Surrogate-model predictions (not calculations).

Q: What does ML-DD-r2SCANH with spin-orbit coupling give for RbLaW2O8 (space group C2/m)?
A: The offset of the lowest direct gap above the band gap computed with DD-r²SCANH is 0.038 eV.

Task: estimate the ML-DD-r2SCANH with spin-orbit coupling result for SrNaI$_3$ (space group R3c).
Answer: offset of the lowest direct gap above the band gap computed with DD-r²SCANH 0.000 eV

Task: estimate the ML-DD-r2SCANH with spin-orbit coupling result for InAl$_2$Ca$_6$N$_7$ (space group P6$_3$mc).
Answer: offset of the lowest direct gap above the band gap computed with DD-r²SCANH 0.009 eV

Q: What does ML-DD-r2SCANH with spin-orbit coupling give for Ca$_3$O$_9$S$_2$ (space group P2$_1$/m)?
A: The offset of the lowest direct gap above the band gap computed with DD-r²SCANH is 0.006 eV.

Q: What does ML-DD-r2SCANH with spin-orbit coupling give for GaSiCN (space group P3m1)?
A: The offset of the lowest direct gap above the band gap computed with DD-r²SCANH is 0.248 eV.

Q: What does ML-DD-r2SCANH give for AgScSrS$_3$ (space group C2/m)?
A: The offset of the lowest direct gap above the band gap computed with DD-r²SCANH is 0.127 eV.

Q: What does ML-DD-r2SCANH give for WLu$_6$O$_{12}$ (space group R-3)?
A: The offset of the lowest direct gap above the band gap computed with DD-r²SCANH is 0.042 eV.

Task: estimate the ML-DD-r2SCANH with spin-orbit coupling result for TiErGdO$_5$ (space group P-1) (remark: 4f levels left out).
Answer: offset of the lowest direct gap above the band gap computed with DD-r²SCANH 0.045 eV

Task: estimate the ML-DD-r2SCANH with spin-orbit coupling result for Te$_4$As$_8$Se$_{12}$S$_3$O (space group C2/c).
Answer: offset of the lowest direct gap above the band gap computed with DD-r²SCANH 0.063 eV

Q: What does ML-DD-r2SCANH with spin-orbit coupling give for InNaSeS (space group R3m)?
A: The offset of the lowest direct gap above the band gap computed with DD-r²SCANH is 0.362 eV.

Q: What does ML-DD-r2SCANH give for CaMgSn2S4 (space group R-3m)?
A: The offset of the lowest direct gap above the band gap computed with DD-r²SCANH is 0.211 eV.

Task: estimate the ML-DD-r2SCANH result for ZrHfSiO$_6$ (space group C2/c).
Answer: offset of the lowest direct gap above the band gap computed with DD-r²SCANH 0.056 eV

Q: What does ML-DD-r2SCANH with spin-orbit coupling give for perovskite VScO$_3$?
A: The offset of the lowest direct gap above the band gap computed with DD-r²SCANH is 0.035 eV.

Q: What does ML-DD-r2SCANH with spin-orbit coupling give for InMg$_3$As$_3$ (space group Pnma)?
A: The offset of the lowest direct gap above the band gap computed with DD-r²SCANH is 0.020 eV.

Q: What does ML-DD-r2SCANH with spin-orbit coupling give for Tl$_2$Ge$_3$O$_7$ (space group P-42$_1$m)?
A: The offset of the lowest direct gap above the band gap computed with DD-r²SCANH is 0.019 eV.

Q: What does ML-DD-r2SCANH give for Ti$_4$Hf$_2$N$_6$O$_3$ (space group P1)?
A: The offset of the lowest direct gap above the band gap computed with DD-r²SCANH is 0.116 eV.

Q: What does ML-DD-r2SCANH with spin-orbit coupling give for ZnSc2O4 (space group Fd-3m)?
A: The offset of the lowest direct gap above the band gap computed with DD-r²SCANH is 0.000 eV.

Task: estimate the ML-DD-r2SCANH with spin-orbit coupling result for CaRb$_2$P$_2$O$_6$ (space group P2$_1$/c).
Answer: offset of the lowest direct gap above the band gap computed with DD-r²SCANH 0.027 eV

Q: What does ML-DD-r2SCANH with spin-orbit coupling give for BiLiP2Se6 (space group R-3)?
A: The offset of the lowest direct gap above the band gap computed with DD-r²SCANH is 0.061 eV.

Task: estimate the ML-DD-r2SCANH with spin-orbit coupling result for CaBaSiO$_4$ (space group P3m1).
Answer: offset of the lowest direct gap above the band gap computed with DD-r²SCANH 0.040 eV

Task: estimate the ML-DD-r2SCANH with spin-orbit coupling result for SrGeN$_2$ (space group P2$_1$/c).
Answer: offset of the lowest direct gap above the band gap computed with DD-r²SCANH 0.006 eV

Q: What does ML-DD-r2SCANH with spin-orbit coupling give for TiZnCu$_2$Te$_4$ (space group P-42m)?
A: The offset of the lowest direct gap above the band gap computed with DD-r²SCANH is 0.280 eV.

Task: estimate the ML-DD-r2SCANH with spin-orbit coupling result for Cr$_2$TlKO$_8$ (space group P-3).
Answer: offset of the lowest direct gap above the band gap computed with DD-r²SCANH 0.130 eV

Task: estimate the ML-DD-r2SCANH with spin-orbit coupling result for CaTl$_2$P$_2$S$_6$ (space group P1).
Answer: offset of the lowest direct gap above the band gap computed with DD-r²SCANH 0.137 eV

Task: estimate the ML-DD-r2SCANH with spin-orbit coupling result for Al$_2$Zn$_5$S$_8$ (space group C2).
Answer: offset of the lowest direct gap above the band gap computed with DD-r²SCANH 0.001 eV

Task: estimate the ML-DD-r2SCANH with spin-orbit coupling result for CaTiO$_3$ (calcium titanate) (space group Pmm2).
Answer: offset of the lowest direct gap above the band gap computed with DD-r²SCANH 0.030 eV

Task: estimate the ML-DD-r2SCANH with spin-orbit coupling result for ZrW2O8 (space group P-3m1).
Answer: offset of the lowest direct gap above the band gap computed with DD-r²SCANH 0.050 eV

Q: What does ML-DD-r2SCANH with spin-orbit coupling give for Zn$_3$MgSe$_4$ (space group P-43m)?
A: The offset of the lowest direct gap above the band gap computed with DD-r²SCANH is 0.000 eV.

Q: What does ML-DD-r2SCANH with spin-orbit coupling give for BaBe2As2 (space group P-3m1)?
A: The offset of the lowest direct gap above the band gap computed with DD-r²SCANH is 0.592 eV.

Task: estimate the ML-DD-r2SCANH with spin-orbit coupling result for Ga$_3$AlGe$_2$S$_8$ (space group I23).
Answer: offset of the lowest direct gap above the band gap computed with DD-r²SCANH 0.112 eV

Q: What does ML-DD-r2SCANH with spin-orbit coupling give for GdLa$_3$O$_6$ (space group R-3)?
A: The offset of the lowest direct gap above the band gap computed with DD-r²SCANH is 0.037 eV.

Task: estimate the ML-DD-r2SCANH with spin-orbit coupling result for Cu$_3$Ga$_9$As$_2$P$_4$S$_6$ (space group Cm).
Answer: offset of the lowest direct gap above the band gap computed with DD-r²SCANH 0.005 eV